Values estimated by a neural network for materials that may not exist (not calculations).

When N on O's site in DyOF (R-3m) is calculated with ML-hybrid DFT (HSE06) (remark: further charges may be stable; 4f levels left out), the acceptor level (0/1-) below Ec is 4.24 eV. When Au3Sn5 (P4/mmm) is calculated with ML-DFT (r2SCAN), the minimum plasma frequency is 6.20 eV. We ran ML-r2SCAN with spin–orbit coupling on NaSb(PS4)2 (C2/m) and found that its conduction-band spin-splitting coefficient α is 0.0000 eV Å. We ran ML-r2SCAN+rVV10 and r2SCAN on Al7S10 (R32) and found that its infrared intensity IIR of the strongest IR-active phonon is 1386 km/mol.